Machine-learning estimates, not calculations

NdCd(110) grown on LiH(100) was studied in ML-r2SCAN+rVV10 (remark: this method failed a lab check: work of separation), where its work of separation per unit area equals 0.76 J m⁻².
Pm-3m LaB6(111) on Fm-3m CdF2(111) was studied in ML-r2SCAN+rVV10 (remark: this method failed a lab check: work of separation), where its work of separation per unit area equals 0.95 J m⁻².
Within ML-r2SCAN+rVV10, HfB₂(0001) grown on LaMg₂(111) is found to have a work of separation per unit area of 4.47 J m⁻².
Au(001) on ZrN(110) (rock salt structure) was studied in ML-r2SCAN+rVV10 (remark: this method has passed no lab check, and failed one on pairs that react), where its interface separation energy equals 2.74 J m⁻².
P63/mmc WSe2(0001) on C2/m HgCdO2(010) was studied in ML-r2SCAN+rVV10, where its work of separation per unit area equals 0.42 J m⁻².
Within ML-r2SCAN+rVV10, TbAs(100) grown on β-Co(111) is found to have a work of separation per unit area of 2.45 J m⁻².
AgMg(110) on AlN(11−20) (wurtzite structure) was studied in ML-r2SCAN+rVV10 (remark: this method failed its lab check), where its interface separation energy equals 1.28 J m⁻².
Within ML-r2SCAN+rVV10, β-Co(111) grown on BaZnO₂(101̄0) (remark: this method failed a lab check: work of separation) is found to have a work of separation per unit area of 1.65 J m⁻².
Within ML-r2SCAN+rVV10, BeTe(110) grown on RbGeI₃(110) is found to have a work of separation per unit area of 0.23 J m⁻².
Hf₃Al₃C₅(0001) grown on TbZn(111) was studied in ML-r2SCAN+rVV10, where its work of separation per unit area equals 2.67 J m⁻².
Sn(100) on Mo-ended Mo3Si(001) (A15 structure) was studied in ML-r2SCAN+rVV10 (remark: this method has passed no lab check, and failed one on pairs that react), where its interface separation energy equals 2.62 J m⁻².
Within ML-r2SCAN+rVV10, Ni₃B(011) grown on BaNb₂O₆(010) (remark: this method failed a lab check: work of separation) is found to have a work of separation per unit area of 1.41 J m⁻².
Cu(100) grown on Y₃TaO₇(100) was studied in ML-r2SCAN+rVV10 (remark: this method failed a lab check: work of separation), where its work of separation per unit area equals 0.84 J m⁻².
Within ML-r2SCAN+rVV10, ZrTe₃(001) grown on Cu₂ZnGeTe₄(001) (remark: this method failed a lab check: work of separation) is found to have a work of separation per unit area of 0.33 J m⁻².
Pd(110) grown on CaZn₂As₂(101̄1) was studied in ML-r2SCAN+rVV10 (remark: this method failed a lab check: work of separation), where its work of separation per unit area equals 2.43 J m⁻².
Within ML-r2SCAN+rVV10, P42/mnm Ti2N(210) on P21/m ZrS3(001) (remark: this method failed a lab check: work of separation) is found to have a work of separation per unit area of 3.14 J m⁻².
Within ML-r2SCAN+rVV10, Pm-3n Nb3Sn(110) on P63/mmc Lu(0001) is found to have a work of separation per unit area of 3.32 J m⁻².
Nb₃Te₄(101̄0) grown on SrTa₂O₆(100) was studied in ML-r2SCAN+rVV10 (remark: this method failed a lab check: work of separation), where its work of separation per unit area equals 1.21 J m⁻².
Within ML-r2SCAN+rVV10, CuAu(101) on TaSi2(0001) (C40 structure) (remark: this method has passed no lab check, and failed one on pairs that react) is found to have an interface separation energy of 3.14 J m⁻².
ScAs(100) grown on NiSb(101̄1) was studied in ML-r2SCAN+rVV10, where its work of separation per unit area equals 1.65 J m⁻².
Within ML-r2SCAN+rVV10, RuAl(100) grown on YCu₅(101̄0) is found to have a work of separation per unit area of 4.11 J m⁻².
Within ML-r2SCAN+rVV10, Cu₁₅Si₄(110) grown on KH(110) (remark: this method failed a lab check: work of separation) is found to have a work of separation per unit area of 1.05 J m⁻².
Within ML-r2SCAN+rVV10, FeCo(110) grown on SnSe₂(0001) (remark: this method failed a lab check: work of separation) is found to have a work of separation per unit area of 2.39 J m⁻².
Within ML-r2SCAN+rVV10, Ru(0001)/FeB-type HfSi(210) (remark: this method has passed no lab check, and failed one on pairs that react) is found to have an interface separation energy of 4.24 J m⁻².
Nb₃Te(111) grown on LiGa(111) was studied in ML-r2SCAN+rVV10, where its work of separation per unit area equals 2.48 J m⁻².
Within ML-r2SCAN+rVV10, HfTe₅(010) grown on Ti₂AlN(0001) is found to have a work of separation per unit area of 2.2 J m⁻².
I4/mmm Y2BiO2(001) on Pmmn Ag3Sn(001) was studied in ML-r2SCAN+rVV10, where its work of separation per unit area equals 2.26 J m⁻².
Cr₃C(010) grown on CuGaSe₂(101) was studied in ML-r2SCAN+rVV10 (remark: this method failed a lab check: work of separation), where its work of separation per unit area equals 3.01 J m⁻².
CuZn(110)/B-terminated aluminium diboride-type TaB₂(0001) was studied in ML-r2SCAN+rVV10 (remark: this method has passed no lab check, and failed one on pairs that react), where its interface separation energy equals 2.56 J m⁻².
Within ML-r2SCAN+rVV10, R-3c NdAlO3(11-20) on Pna21 LiB3O5(100) is found to have a work of separation per unit area of 1.65 J m⁻².
CuAl₂(110) grown on K₂PtCl₄(100) was studied in ML-r2SCAN+rVV10 (remark: this method failed a lab check: work of separation), where its work of separation per unit area equals 0.43 J m⁻².
Within ML-r2SCAN+rVV10, ZnGa₂Se₄(001) grown on LiF(100) is found to have a work of separation per unit area of 0.39 J m⁻².